Surrogate-model predictions

ML-hybrid DFT (HSE06) gives Fe on Ge's site next to K on Ge's site in rutile GeO2 (P42/mnm) (remark: shallow levels aren't counted) a transition level above valence band (0/-1) of 1.06 eV. estimated hybrid DFT (HSE06) gives Vac_Si-mediated Co_Si diffusion in 3C-SiC (+1 charge state) a migration barrier of 5.92 eV. ML-hybrid DFT (HSE06) predicts that a Be–Ti defect pair (Be_C–Ti_C) in diamond (C) has a binding energy (positive if they attract) (Fermi level at mid-gap) of 2.04 eV. surrogate hybrid DFT (HSE06) gives a La–S defect pair (La_Zr–S_O) in monoclinic ZrO2 a binding energy (positive if they attract) (La_Zr(-1) + S_O(+2) → La_Zr–S_O(+1)) of 0.84 eV. ML-DFT (r2SCAN) predicts that interstitial Cr (Cr_i) diffusion in cuprite Cu2O (+3 charge state) has a migration barrier of 0.77 eV. ML-estimated DFT (r2SCAN) predicts that Y migration by the vacancy mechanism in TiO2 (P42/mnm) (rutile, on Ti's site, paired with a vacancy of Ti, charge -5) has a migration barrier of 2.04 eV. ML-hybrid DFT (HSE06) gives Fe on Y's site next to Si on O's site in cubic Y2O3 (Ia-3) a binding energy (positive if they attract) (Fe_Y(0) + Si_O(+6) → Fe_Y–Si_O(+6)) of 1.38 eV. ML-estimated hybrid DFT (HSE06) predicts that a Fe–Hf defect pair (Fe_Ga–Hf_Ga) in α-GaN has a binding energy (positive if they attract) (Fe_Ga(0) + Hf_Ga(+1) → Fe_Ga–Hf_Ga(+1)) of 0.09 eV. ML-predicted hybrid DFT (HSE06) predicts that a Ba–Lu defect pair (Ba_Hf–Lu_Zr) in monoclinic ordered Hf0.5Zr0.5O2 (Pc, no. 7) (ordered arrangement of the alloy atoms) (remark: shallow levels aren't counted) has a transition level above valence band (0/-1) of 0.9 eV. ML-DFT (r2SCAN) gives Vac_Te-mediated S_Te diffusion in zinc blende CdTe (+2 charge state) a migration barrier of 1.13 eV. ML-predicted DFT (r2SCAN) predicts that interstitial Co (Co_i) diffusion in zircon-type HfSiO4 (+2 charge state) has a migration barrier of 0.57 eV. ML-hybrid DFT (HSE06) predicts that Nb on Si's site next to a vacancy of O in α-quartz SiO2 (P3221) (remark: shallow levels aren't counted) has a transition level above valence band (+3/+1) of 1.67 eV.